crystal	space group	system	theory	result
Ca3GaN3	P63/m, no. 176	at 300 K	ML-DFT (r2SCAN)	isotopically pure lattice thermal conductivity 7.8 W/(m K)
MnAs2O6	C2/m, no. 12	at 300 K	ML-r2SCAN+U	isotopically pure lattice thermal conductivity 14.3 W/(m K)
KNaZn2P2	P-3m1	at 300 K	ML-DFT (r2SCAN)	isotopically pure lattice thermal conductivity 4.0 W/(m K)
ordered K1.875Rb0.5Na0.625As0.75P0.25	Pc, no. 7	-	ML-r2SCAN+rVV10	mean lattice thermal conductivity with one isotope of each element at 300 K by the Boltzmann equation in r2SCAN 0.45 W/(m K)
magnesium selenide	C2, no. 5	-	ML-r2SCAN+rVV10	mean lattice thermal conductivity with one isotope of each element at 300 K by the Boltzmann equation in r2SCAN 9.9 W/(m K)
SmLuO3	Pnma, no. 62	temperature: 300	ML-r2SCAN+rVV10	mean lattice thermal conductivity with one isotope of each element at 300 K by the Boltzmann equation in r2SCAN 2.24 W/(m K)
Mg2TeSe	P21/c	-	ML-r2SCAN+rVV10	mean lattice thermal conductivity with one isotope of each element at 300 K by the Boltzmann equation in r2SCAN 3.8 W/(m K)
LaCeH2Se2	P-6m2, no. 187	at 300 K	ML-DFT (r2SCAN)	isotopically pure lattice thermal conductivity 8.7 W/(m K)
Ba2NiWO6	Fm-3m	at 300 K	ML-r2SCAN+U	isotopically pure lattice thermal conductivity 6.8 W/(m K)
FeSc2S4	I41/acd, no. 142	-	ML-DFT (r2SCAN)	mean lattice thermal conductivity with one isotope of each element at 300 K by the Boltzmann equation in r2SCAN 5.2 W/(m K)
CsCuZnTe2	I-4m2, no. 119	-	ML-r2SCAN+rVV10	mean lattice thermal conductivity with one isotope of each element at 300 K by the Boltzmann equation in r2SCAN 1.19 W/(m K)
ordered Mg0.5Cd0.5O	C2/m, no. 12	-	ML-DFT (r2SCAN)	mean lattice thermal conductivity with one isotope of each element at 300 K by the Boltzmann equation in r2SCAN 9.0 W/(m K)
MgBe4TeSe4	I-4	at 300 K	ML-r2SCAN+rVV10	isotopically pure lattice thermal conductivity 28.5 W/(m K)
ordered Cs0.5Rb0.5TaP2O8	C2/m, no. 12	at 300 K	ML-DFT (r2SCAN)	isotopically pure lattice thermal conductivity 1.07 W/(m K)
TeSiAs	Imm2, no. 44	-	ML-r2SCAN+rVV10	mean lattice thermal conductivity with one isotope of each element at 300 K by the Boltzmann equation in r2SCAN 7.0 W/(m K)
ordered Ca0.5Sr0.5ZnF4	I-4, no. 82	at 300 K	ML-DFT (r2SCAN)	isotopically pure lattice thermal conductivity 1.66 W/(m K)